Crystal & Theory & Remark & Effective work function [eV] \\
\hline
a-Al$_{2}$O$_{3}$–Mg$_{3}$La interface & ML-r2SCAN meta-GGA & a learned potential made the glass; this method failed a lab check & 3.4 \\
a-HfO$_{2}$–Hf$_{3}$Au interface & ML-r2SCAN meta-GGA & a learned potential made the glass; this method failed a lab check & 3.5 \\
a-HfSiO$_{4}$–W$_{3}$Ir interface & ML-r2SCAN meta-GGA & a learned potential made the glass; this method failed a lab check & 4.4 \\
largely disordered Al3Hf on amorphous Al2O3 & ML-r2SCAN meta-GGA & a learned potential made the glass; this method failed a lab check & 3.6 \\
a-HfSiO$_{4}$–crystalline NbWC$_{2}$ interface, with 2 O/nm² at the interface & ML-r2SCAN meta-GGA & a learned potential made the glass; this method failed a lab check & 5.4 \\
a-ZrO$_{2}$–crystalline Mo$_{3}$Ir interface & ML-r2SCAN meta-GGA & a learned potential made the glass; this method failed a lab check & 4.1 \\
a-ZrO$_{2}$–Zn$_{3}$Al interface, with 7 O/nm² at the interface & ML-r2SCAN meta-GGA & a learned potential made the glass; this method failed a lab check & 4.0 \\
a-ZrO$_{2}$–crystalline IrW interface & ML-r2SCAN meta-GGA & a learned potential made the glass; this method failed a lab check & 4.4 \\
AuNb on amorphous HfSiO4 & ML-r2SCAN meta-GGA & a learned potential made the glass; this method failed a lab check & 4.5 \\
crystalline GaTi on amorphous HfSiO4 with 7 O/nm² between them & ML-r2SCAN meta-GGA & a learned potential made the glass; this method failed a lab check & 4.5 \\
a-ZrO$_{2}$–V$_{3}$Bi interface, with 2 O/nm² at the interface & ML-r2SCAN meta-GGA & a learned potential made the glass; this method failed a lab check & 4.0 \\
a-HfO$_{2}$–crystalline Mo$_{3}$Ta interface & ML-r2SCAN meta-GGA & a learned potential made the glass; this method failed a lab check & 3.9 \\